Estimated by a model fitted to DFT

Q: What does estimated r2SCAN+rVV10 give for NiF2 (100)/HfSiO4 (110)?
A: The ideal work of separation (W_sep) is 2 J/m^2.

Q: What does estimated r2SCAN+rVV10 give for Al (100)/LiPd (10-11)?
A: The ideal work of separation (W_sep) is 2.8 J/m^2.

Q: What does estimated r2SCAN+rVV10 give for AuSn4 (110)/KTaO3 (110) (remark: this method failed a lab check: work of separation)?
A: The ideal work of separation (W_sep) is 0.6 J/m^2.

Task: estimate the estimated r2SCAN+rVV10 result for LaYO3 (001)/Tl2O (0001).
Answer: ideal work of separation (W_sep) 0.6 J/m^2

Task: estimate the estimated r2SCAN+rVV10 result for PrOCl (001)/SnF3 (100).
Answer: ideal work of separation (W_sep) 0.3 J/m^2

Task: estimate the estimated r2SCAN+rVV10 result for Pca21 PtGeSe(010) on C2/m Ga2O3(100).
Answer: ideal work of separation (W_sep) 0.4 J/m^2

Q: What does estimated r2SCAN+rVV10 give for ferroelectric orthorhombic HfO2 (100)/Er2O2Se (0001)?
A: The ideal work of separation (W_sep) is 1.4 J/m^2.

Q: What does estimated r2SCAN+rVV10 give for Ir(111) on Ta2C(01−12) (anti-CdI2 structure) (remark: this method has passed no lab check, and failed one on pairs that react)?
A: The separation work is 4.8 J/m^2.

Task: estimate the estimated r2SCAN+rVV10 result for LaP (100)/Mg3Sb2 (10-11).
Answer: ideal work of separation (W_sep) 1 J/m^2

Q: What does estimated r2SCAN+rVV10 give for Pnnm CuSe2(010) on Pnma Ir2Si(100)?
A: The ideal work of separation (W_sep) is 2.3 J/m^2.

Task: estimate the estimated r2SCAN+rVV10 result for hexagonal Co (10-10)/TbMg (111).
Answer: ideal work of separation (W_sep) 3.2 J/m^2

Task: estimate the estimated r2SCAN+rVV10 result for Pm-3n V3Sn(100) on I41/amd MoB(001).
Answer: ideal work of separation (W_sep) 4.1 J/m^2